Predictions of a model fitted to DFT for real and hypothetical materials:

Within ML-r²SCAN+rVV10 with HSE06 band edges, hexagonal MnSb(10$\bar{1}$1) on top of rhombohedral B(10$\bar{1}$1) (remark: this method failed a lab check) is found to have an n-SBH of 1.55 eV.
H on S's site in Cu2ZnSiTe3S (Cm) (in the growth that favours it most) was studied in ML-r²SCAN with HSE06 band edges (remark: further charges may be stable), where its midgap formation energy equals 1.66 eV.
Within ML-r²SCAN+rVV10, Cs2CdTiS4 (Fddd) is found to have an estimated bandgap energy of 2.69 eV.
Within ML-r2SCAN, intermetallic Mg$_{12}$Zn$_{8}$In$_{3}$Pd$_{3}$ (P$\bar{3}$m1, trigonal) is found to have an estimated bandgap energy of 0.00 eV.
Within ML-r2SCAN, the (1-11) surface of LiTlCr2Sn2Se8 (P-1) is found to have a γ$_{surf}$ of 0.29 J/m2.
the interface between Ni$_{3}$Lu and amorphous ZrO$_{2}$, with 4.5 O/nm² at the interface was studied in ML-r2SCAN (remark: a learned potential made the glass; this method failed a lab check), where its eWF equals 4.00 eV.
Ca$_{4}$STe$_{3}$ (P4/mmm, tetragonal) (T/K = 300) was studied in ML-r²SCAN+rVV10, where its κ$_{lat}$ without phonon-isotope scattering equals 5.3 W/m·K.
Within ML-r2SCAN, Si$_{0.77}$Ba$_{0.23}$O$_{x}$N$_{y}$ glass (N/(N+O) = 0.07) (remark: a learned potential made the glass) is found to have a static k value of 7.16.